These calculated values have been blurred a little, so none is exact.

In approximate r2SCAN (VASP, on a learned potential's structure, coarse mesh), the grain boundary segregation energy per defect associated with a Σ11(113) grain boundary in Cu with C in hole 1 and C in hole 3, in a 3-fold cell is -0.55 eV.
For reference, the approximate r²SCAN grain boundary segregation energy per defect for the P-doped Co Σ11(113) GB (tight substitutional site) is about -0.41 eV.
Using approximate r²SCAN, we find that the grain boundary segregation energy per defect for the Cu Σ11(113) grain boundary with O at interstitial site 1 and C substituted at the loose site is -0.98 eV.
According to approximate r2SCAN (Ansatz, on a learned potential's structure, coarse mesh), the grain boundary segregation energy per defect for a (10-14) grain boundary in Ru with its roomy atom taken out and its tight atom taken out equals about -1.2 eV.
Note that the approximate r²SCAN grain boundary segregation energy per defect for Co Σ3(111) with C_Co at the tight GB site (4× cell) is 1.13 eV.
For a Σ5(210) grain boundary in Mo with O at interstitial site 1, S at interstitial site 2 and a vacancy at the loose site (2-fold supercell), the grain boundary segregation energy per defect at the approximate r2SCAN (VASP, on a learned potential's structure, coarse mesh, cutoff ev: 450, semicore: True) level of theory is -2.09 eV.
For the grain boundary segregation energy per defect for a Σ27(552) grain boundary in W, second form, with F for its roomy atom, the approximate r²SCAN value is about -1.57 eV.
The approximate LDA (VASP, on a learned potential's structure, mesh ang: 32) value of the grain boundary segregation energy per defect for the second variant of the (10-15) grain boundary in ruthenium with oxygen occupying interstice 2 is about -2.59 eV.
For the Mo Σ5(210) GB with one vacancy at its large-volume site and another at its small-volume site, the grain boundary segregation energy per defect expected from approximate LDA (VASP, on a learned potential's structure, relaxed ang: 5) is -2.91 eV.
The grain boundary segregation energy per defect for a 3-fold supercell of the (10-11) ruthenium grain boundary with oxygen occupying interstice 1, according to approximate r²SCAN, is about -0.77 eV.
The table lists the approximate r²SCAN grain boundary segregation energy per defect for a (21-30) grain boundary in Ru with S in hole 1 as -2.45 eV.
At the approximate LDA (VASP, on a learned potential's structure, mesh ang: 32) level, the grain boundary segregation energy per defect for a (10-11) grain boundary in Ru with N in hole 2 and C in hole 3 is -0.43 eV.
